Surrogate-model predictions

FeNi3(110)/Ti(0001) junction; ML-predicted r2SCAN+rVV10; W_sep 5.38 J/m²
Pm-3m Sr3BiN(100) on Ibam Ba2ZnBi2(010); ML-predicted r2SCAN+rVV10; W_sep 0.81 J/m²
CoAl(110) on molybdenum disilicide-structured MoSi2(101); ML-predicted r2SCAN+rVV10 (remark: this method has passed no lab check, and failed one on pairs that react); W_sep 4.18 J/m²
FePt(100)/RbTmS2(10-14) junction; ML-predicted r2SCAN+rVV10 (remark: this method failed a lab check: work of separation); W_sep 1.62 J/m²
fcc Co(100)/PtGe(001) junction; ML-predicted r2SCAN+rVV10; W_sep 2.97 J/m²
Ba2ZnSb2(010)/BaGeF6(10-10) junction; ML-predicted r2SCAN+rVV10; W_sep 0.43 J/m²
NbP(103)/VNi3(112) junction; ML-predicted r2SCAN+rVV10; W_sep 3.94 J/m²
Re(0001) on N-ended Ti3AlN(001) (antiperovskite structure); ML-predicted r2SCAN+rVV10 (remark: this method has passed no lab check, and failed one on pairs that react); W_sep 4.1 J/m²
Bi2Al4O9(100)/K2SiF6(110) junction; ML-predicted r2SCAN+rVV10; W_sep 0.4 J/m²
Cmcm V2B3(010) on P-3m1 Sb2Te(0001); ML-predicted r2SCAN+rVV10; W_sep 2.23 J/m²
YP(100)/CuAlSe2(110) junction; ML-predicted r2SCAN+rVV10 (remark: this method failed a lab check: work of separation); W_sep 0.94 J/m²
TiTc(110)/hexagonal Co(0001) junction; ML-predicted r2SCAN+rVV10; W_sep 4.89 J/m²
ilmenite-type CaSnO3(01-12)/CaF2(110) junction; ML-predicted r2SCAN+rVV10; W_sep 1.08 J/m²
Ta2N(0001)/TaBO4(110) junction; ML-predicted r2SCAN+rVV10 (remark: this method failed a lab check: work of separation); W_sep 3.17 J/m²
Sb2Te3(0001)/SrSe(100) junction; ML-predicted r2SCAN+rVV10; W_sep 0.32 J/m²
BaMoO3(111)/Pt(111) junction; ML-predicted r2SCAN+rVV10; W_sep 4.35 J/m²
I4/mmm WSi2(001) on P42/ncm AuI(001); ML-predicted r2SCAN+rVV10 (remark: this method failed a lab check: work of separation); W_sep 0.55 J/m²
Cmc21 K2Se3(010) on I4/mmm CaO2(001); ML-predicted r2SCAN+rVV10; W_sep 0.51 J/m²
Mo3Si(100)/rhombohedral Al2O3(01-12) junction; ML-predicted r2SCAN+rVV10 (remark: this method failed a lab check: work of separation); W_sep 1.87 J/m²
P4/mmm TaRu(111) on Im-3m Fe(110); ML-predicted r2SCAN+rVV10; W_sep 4.34 J/m²
CoPt(001)/Si(110) junction; ML-predicted r2SCAN+rVV10 (remark: this method failed a lab check: work of separation); W_sep 4.69 J/m²
Pr2O2S(0001)/Na2Se(111) junction; ML-predicted r2SCAN+rVV10; W_sep 0.44 J/m²
PbS(100)/GaAs(100) junction; ML-predicted r2SCAN+rVV10; W_sep 0.77 J/m²
HoTl(110)/BaCO3(001) junction; ML-predicted r2SCAN+rVV10 (remark: this method failed a lab check: work of separation); W_sep 1.03 J/m²
TiRu(100)/CoSi2(110) junction; ML-predicted r2SCAN+rVV10; W_sep 4.53 J/m²
R-3m PdCoO2(0001) on Pm-3m TiIr3(111); ML-predicted r2SCAN+rVV10; W_sep 5.65 J/m²
P63/mmc Ti3Al(0001) on R-3m Bi3Se4(0001); ML-predicted r2SCAN+rVV10; W_sep 2.79 J/m²
Li(110) on scheelite-structured PbWO4(001); ML-predicted r2SCAN+rVV10 (remark: this method failed a lab check: a work of adhesion's change between two substrates); W_sep 1.47 J/m²
Pt3Ge2(100)/NbSe3(10-1) junction; ML-predicted r2SCAN+rVV10; W_sep 1.09 J/m²
MgBe2N2(10-11)/KMgF3(110) junction; ML-predicted r2SCAN+rVV10; W_sep 0.65 J/m²
Pnnm Zr2Se(100) on P42/nmc HfO2(100); ML-predicted r2SCAN+rVV10 (remark: this method failed a lab check: work of separation); W_sep 1.41 J/m²
HoTe(100)/LaSeF(10-12) junction; ML-predicted r2SCAN+rVV10 (remark: this method failed a lab check: work of separation); W_sep 1.01 J/m²